Machine-learning estimates, not calculations

ML-r²SCAN+rVV10 gives P-6m2 MoC(11-20) on Pm-3m LuPd(100) a W$_{sep}$ of 3.6 J/m2.

ML-r²SCAN+rVV10 predicts that ilmenite-type CaSnO$_{3}$(01$\bar{1}$2) on cubic SrTiO$_{3}$(110) has a W$_{sep}$ of 1.37 J/m2.

ML-r²SCAN+rVV10 predicts that tetragonal BaTe$_{3}$(100) on high-temperature hexagonal BaAl$_{2}$O$_{4}$(0001) has a W$_{sep}$ of 0.41 J/m2.

ML-r²SCAN+rVV10 predicts that 3C-Ag(111) on cubic CsCl(110) (remark: this method failed a lab check: work of separation) has a W$_{sep}$ of 0.39 J/m2.

ML-r²SCAN+rVV10 gives cubic ZnSe$_{2}$(110) on cubic CuI(110) a W$_{sep}$ of 0.51 J/m2.

ML-r²SCAN+rVV10 predicts that body-centered cubic Ra(110) on cubic TiRu(100) has a W$_{sep}$ of 2 J/m2.

ML-r²SCAN+rVV10 predicts that orthorhombic Na$_{2}$PtO$_{2}$(011) on cubic Rb$_{2}$S(111) has a W$_{sep}$ of 0.5 J/m2.

ML-r²SCAN+rVV10 gives cubic LaSn$_{3}$(111) on hexagonal La(0001) a W$_{sep}$ of 2.09 J/m2.

ML-r²SCAN+rVV10 gives hexagonal C(0001) on B2 TbZn(110) a W$_{sep}$ of 1.09 J/m2.

ML-r²SCAN+rVV10 predicts that cubic TmAu(111) on hexagonal V$_{2}$AlC(0001) has a W$_{sep}$ of 3.21 J/m2.

ML-r²SCAN+rVV10 gives P4/mmm CoPt(101) on Fm-3m Pb(111) a W$_{sep}$ of 2.29 J/m2.

ML-r²SCAN+rVV10 gives C2/m Ni3Sn4(100) on R-3m B6P(01-12) (remark: this method failed a lab check: work of separation) a W$_{sep}$ of 3.14 J/m2.